ML-r2SCAN+rVV10 on a learned potential's paths predicts that interstitial Y (Y_i) diffusion in S1 Te2 Y2 [No. 166] (ion charge: 3, path: the easiest) has a diffusion barrier of 1.70 eV.
ML-r2SCAN+U on a learned potential's paths predicts that O vacancy hopping in Hg2 O4 V1 [No. 14] (ion charge: -2, path: the easiest) has a diffusion barrier of 0.66 eV.
ML-HSE06 on a learned potential's paths predicts that interstitial O (O_i) diffusion in O6 Pb3 Rb2 [No. 12] (ion charge: 2, path: the easiest) has a diffusion barrier of 1.10 eV.
ML-HSE06 on a learned potential's paths gives Mg migration by the interstitial mechanism in MgSe [Fm-3m] (charge: 2, path: the easiest) a diffusion barrier of 0.49 eV.
ML-HSE06 on a learned potential's paths predicts that O vacancy hopping in Ir3 O2 S3 [No. 139] (ion charge: -2, path: the easiest) has a diffusion barrier of 2.35 eV.
ML-r2SCAN on a learned potential's paths predicts that Ti migration by the vacancy mechanism in TiCo2Ga3 [P4/mmm] (path: the easiest) has a diffusion barrier of 1.82 eV.
ML-r2SCAN on a learned potential's paths gives F migration by the interstitial mechanism in CrF3 [Pnma] (charge: -1, path: the easiest) a diffusion barrier of 0.24 eV.
ML-r2SCAN+rVV10 on a learned potential's paths gives interstitial S (S_i) diffusion in Li2S2O6·2H2O [No. 62] (ion charge: 2, path: the easiest) a diffusion barrier of 0.57 eV.
ML-HSE06 on a learned potential's paths predicts that O vacancy hopping in Cd2 Ga1 Li1 O4 [No. 82] (ion charge: -2, path: the easiest) has a diffusion barrier of 1.07 eV.
ML-HSE06 on a learned potential's paths gives Eu vacancy hopping in Eu4 I6 O1 [No. 186] (ion charge: 2, path: the easiest) a diffusion barrier of 1.76 eV.
ML-HSE06 on a learned potential's paths predicts that O migration by the interstitial mechanism in Hg2ZnO3 [Cc] (path: the easiest) has a diffusion barrier of 0.77 eV.
ML-r2SCAN on a learned potential's paths gives O vacancy hopping in calcium metagermanate [No. 62] (ion charge: -2, path: the easiest) a diffusion barrier of 0.77 eV.